These calculated values have been blurred a little, so none is exact.

As for TlF (100) with a Ca2Ga2O5 (010) overlayer, the work of separation with approximate r2SCAN+rVV10 comes out at 0.52 J/m².
The approximate HSE06 + spin-orbit coupling functional places the hole barrier from the first layer into the second for the junction between InAlP (In fraction 0.25) and GaAs0.5625P0.3125Sb0.125, strained to GaAs (001) at -0.94 eV.
The entry for molybdenum containing dissolved cobalt at 700 kelvin records the approximate r2SCAN meta-GGA segregation energy at the deepest site as about -1.32 eV.
Here the migration barrier (in all three dimensions) for interstitial copper diffusion in Si (Fd-3m, #227, diamond-cubic, net charge 0, unpaired electrons: 1) (remark: At the lowest form or the saddle a carrier is only weakly bound, and spreads over much of the supercell) is given by approximate HSE06 hybrid DFT as 0.4 eV.
Approximate HSE06 hybrid DFT | Sn migration by the interstitial mechanism in Y3Al5O12 (Ia-3d, garnet, charge +2) | migration barrier (in all three dimensions) | about 0.49 eV
If you need the transition level below conduction band (+4/+3) for a substitutional fluorine impurity at the carbon site neighboring a carbon-site vacancy in 4H-SiC (P63mc, #186) (remark: at or just beyond a band edge in HSE06), approximate HSE06 hybrid DFT gives 3.65 eV.
Result for a vertical GeS/PtSTe heterostructure of monolayers (remark: this method failed a lab check: barrier for holes), approximate r2SCAN+rVV10 with HSE06 band edges level, hole barrier from the lower sheet into the upper: about 0.4 eV.
Property: energy relative to the main interface site (in place of Ge, in the interior of Ge); system: the Ge/Si(111) heterojunction with Cu incorporated interstitially at the interface (1.95 × 10¹⁴ atoms per square centimeter) (remark: another sort of site lies lower); approximate r2SCAN meta-GGA value: -0.59 eV.
The approximate r2SCAN meta-GGA value of the segregation energy at the deepest site for Ca in Mo at 550 K is about -2.1 eV.
